ML-DFT-r2SCAN predicts that Pd6PtAs2 (space group P-62m) has a Poisson coefficient of 0.422.

ML-DFT-r2SCAN predicts that CaY14Zr (space group Pbca) has a Poisson coefficient of 0.251.

ML-DFT-r2SCAN gives CePuO5 (space group C2/c) a Poisson coefficient of 0.336.

ML-DFT-r2SCAN gives CaSn2B28 (space group P1) a Poisson coefficient of 0.151.

ML-DFT-r2SCAN predicts that Y5Sn2 (space group R-3m) has a Poisson coefficient of 0.273.

ML-DFT-r2SCAN gives CeMnSn2 (space group Cmcm) a Poisson coefficient of 0.257.

ML-DFT-r2SCAN gives Pt2Al (space group Fm-3m) a Poisson coefficient of 0.348.

ML-DFT-r2SCAN predicts that Fe6SrO8 (space group Fm-3m) has a Poisson coefficient of 0.329.

ML-DFT-r2SCAN gives Ni2Pt6SnP (space group R-3m) a Poisson coefficient of 0.377.

ML-r²SCAN+rVV10 predicts that In3AsS3 (space group R3m) has a Poisson coefficient of 0.314.

ML-r²SCAN+rVV10 gives Sb2Te7Pd5Pb6 (space group P-3m1) a Poisson coefficient of 0.329.

ML-DFT-r2SCAN gives Ca2RhPd3 (space group P6_3/mmc) a Poisson coefficient of 0.329.

ML-DFT-r2SCAN predicts that NiHfSn4 (space group P4/mmm) has a Poisson coefficient of 0.349.

ML-DFT-r2SCAN gives AgCuTeO6 (space group C2/c) a Poisson coefficient of 0.324.

ML-DFT-r2SCAN gives SnSb2Pd3Rh3 (space group P3m1) a Poisson coefficient of 0.390.

ML-DFT-r2SCAN predicts that Ti3SeAl2C (space group P-42m) has a Poisson coefficient of 0.230.

ML-DFT-r2SCAN gives Y6FeSn2S14 (space group P3) a Poisson coefficient of 0.317.

ML-DFT-r2SCAN predicts that Al2Zn4FeCo4Cu3 (space group P3m1) has a Poisson coefficient of 0.327.

ML-DFT-r2SCAN gives HfNiPt6 (space group P4/mmm) a Poisson coefficient of 0.328.

ML-DFT-r2SCAN gives HfNiGe3 (space group Cmmm) a Poisson coefficient of 0.282.

ML-DFT-r2SCAN gives U4TeSe2 (space group Cmcm) a Poisson coefficient of 0.308.

ML-DFT-r2SCAN gives Mg6ZnIn2 (space group P-62m) a Poisson coefficient of 0.300.

ML-DFT-r2SCAN predicts that CdSi(BO3)2 (space group R-3) has a Poisson coefficient of 0.291.

ML-DFT-r2SCAN predicts that YRu2Zn (space group Pnma) has a Poisson coefficient of 0.359.